Estimates from a network trained on simulations:

Calculations on amorphous La51Mo34Mg15 oxide with ML-r2SCAN with HSE06's shift (remark: a learned potential made the glass; this method failed a lab check) yield a predicted optical band gap Eg from the Tauc plot of 4.19 eV. Calculations on MgBaGe in P4/nmm, no. 129 with ML-r2SCAN, quasi-harmonic to first order yield a mean linear thermal expansion coefficient at 300 K from r2SCAN of 16.3 10⁻⁶/K. With ML-r2SCAN with HSE06's shift, we obtain for non-crystalline 64HfO2-36ZrO2 (mol%) (remark: a learned potential made the glass; this method failed a lab check) a predicted optical band gap Eg from the Tauc plot of 5.23 eV. With ML-r2SCAN+rVV10 with HSE06 band edges, we obtain for Pnma TcP3(100) on C2/m HgCdO2(100) a VBM of TcP3 relative to HgCdO2 of 1.10 eV. With ML-HSE06+SOC, we obtain for the ZnS1−xTex (x = 0.0625)/Al0.25Ga0.75As0.125P0.875 heterojunction, coherently strained to (001)-oriented GaAs (remark: this method failed a lab check) a CBM of Al0.25Ga0.75As0.125P0.875 relative to ZnS0.9375Te0.0625 of -0.03 eV. With ML-r2SCAN meta-GGA, we obtain for a crystalline V3Ru gate electrode on alumina, with 4.5 O/nm² at the interface (remark: a learned potential made the glass; this method failed a lab check) a metal gate effective work function of 4.23 eV. Calculations on Na4Te3Mo3O20 in P21/m, no. 11 with ML-r2SCAN+U+rVV10 yield an E_f of -1.71 eV atom⁻¹. With ML-r2SCAN meta-GGA, we obtain for a Cu15Y16SiO48(1-11) slab in P-1, no. 2 a surface energy per unit area of 1.27 J m-2.